Estimates for ideal, clean interfaces

Sc(0001) on YF3(001) (β-YF3 structure) by surrogate r2SCAN+rVV10 (remark: this method failed a lab check: a work of adhesion's change between two substrates) → work of separation 1.4 J/m²